Within ML-r2SCAN meta-GGA, SrO2 (space group Immm) (at 300 K) is found to have a lattice thermal conductivity of 7 W/(m K).
Ca5S4Se (space group I4/mmm) (at 300 K) was studied in ML-r²SCAN+rVV10, where its lattice thermal conductivity equals 13 W/(m K).
ScGaHfO₅ (space group No. 58) (calculated at 300 K) was studied in ML-r2SCAN meta-GGA, where its lattice thermal conductivity equals 6 W/(m K).
Within ML-r2SCAN meta-GGA, spinel Y₂ZnS₄ (calculated at 300 K) is found to have a lattice thermal conductivity of 6 W/(m K).
Zn₅Te₄S (space group No. 71) (calculated at 300 K) was studied in ML-r2SCAN meta-GGA, where its lattice thermal conductivity equals 2.7 W/(m K).
Ca₄Mg₄P₄SO (space group No. 70) (calculated at 300 K) was studied in ML-r2SCAN meta-GGA, where its lattice thermal conductivity equals 3.3 W/(m K).
Ca₁₄ZnCoO₁₆ (space group No. 123) (calculated at 300 K) was studied in ML-r²SCAN+U, where its lattice thermal conductivity equals 7 W/(m K).
PrSc₃Fe₄O₁₂ (space group No. 204) (calculated at 300 K) was studied in ML-r²SCAN+U, where its lattice thermal conductivity equals 6 W/(m K).
Within ML-r2SCAN meta-GGA, K₃RuH₇ (space group No. 33) (calculated at 300 K) is found to have a lattice thermal conductivity of 1.5 W/(m K).
Within ML-r2SCAN meta-GGA, ScPS₃ (space group No. 148) (calculated at 300 K) is found to have a lattice thermal conductivity of 6 W/(m K).
Ag₂FeGaSe₄ (space group No. 82) (calculated at 300 K) was studied in ML-r²SCAN+rVV10, where its lattice thermal conductivity equals 0.6 W/(m K).
Na2ZnSi2S6 (space group Cc) (at 300 K) was studied in ML-r²SCAN+rVV10, where its lattice thermal conductivity equals 0.8 W/(m K).